Surrogate-model predictions

formula & method & remark & work of separation [J/m²] \\
\hline
cubic Mo$_3$Ge (110)/orthorhombic ThS$_2$ (011) junction & ML-r²SCAN+rVV10 & this method failed a lab check: work of separation & 2.4 \\
tetragonal ZrH$_2$ (101)/monoclinic GdTaO$_4$ (010) junction & ML-r²SCAN+rVV10 & this method failed a lab check: work of separation & 1.2 \\
orthorhombic TiSi (001)/cubic AlSb (110) junction & ML-r²SCAN+rVV10 & this method failed a lab check: work of separation & 1.2 \\
Fdd2 PtF4(010) on C2/c SrAl4O7(100) & ML-r²SCAN+rVV10 & - & 1.2 \\
orthorhombic Y$_3$Ge$_5$ (011)/cubic PtP$_2$ (100) junction & ML-r²SCAN+rVV10 & this method failed a lab check: work of separation & 1.9 \\
cubic PtP$_2$ (110)/cubic BaZrO$_3$ (110) junction & ML-r²SCAN+rVV10 & - & 1.4 \\
Pm-3m TiRe(111) on F-43m ZnS(110) & ML-r²SCAN+rVV10 & this method failed a lab check: work of separation & 2.3 \\
tetragonal TaAs (001)/cubic V$_3$Sn (100) junction & ML-r²SCAN+rVV10 & - & 4.7 \\
cubic FeCo (110)/orthorhombic Cu$_3$PSe$_4$ (110) junction & ML-r²SCAN+rVV10 & this method failed a lab check: work of separation & 2 \\
tetragonal TaAs (101)/cubic PtSn$_2$ (111) junction & ML-r²SCAN+rVV10 & - & 1.4 \\
Sb(0001) on Ru-ended RuSi(111) (caesium chloride structure) & ML-r²SCAN+rVV10 & this method has passed no lab check, and failed one on pairs that react & 1.9 \\
cubic Ir (100)/cubic HoHg (100) junction & ML-r²SCAN+rVV10 & - & 4.9 \\